Approximate values: calculated results with some random noise added.

The entry for a trigonal Nd₂O₂S(0001)/hexagonal CdS(10-10) junction (remark: 4f levels left out) records the approximate r2SCAN+rVV10 with HSE06 band edges valence band lineup (Nd₂O₂S measured from CdS) as about -0.26 eV.
For a vertical MoSe₂/PtSe₂ heterostructure of monolayers (remark: this method failed a lab check: barrier for holes), the valence band lineup (PtSe₂ measured from MoSe₂) expected from approximate r2SCAN+rVV10 with HSE06 band edges is -0.2 eV.
For reference, the approximate HSE06 migration barrier for 3D diffusion for Au migration by the interstitial mechanism in SiGe (F-43m, ordered zinc-blende, charge +1) is about 0.5 eV.
The approximate r2SCAN (VASP, relaxed, spin orbit: False) energy change on segregation from the bulk for the In-for-Si substitution in layer 2 of a-Hf₀.₅₀Si₀.₅₀/Si interface sample 3 (site 1, NN: 1 Hf + 4 Si) is about -1.33 eV.
Note that the approximate HSE06 E(+1/+2) - E_VBM for substitutional yttrium on the germanium site next to an oxygen vacancy (YGe–VO) in α-quartz germanium oxide (P3₁21) (remark: a lower state of Y_Ge–v_O(+2) may be missing) is about 0.88 eV.
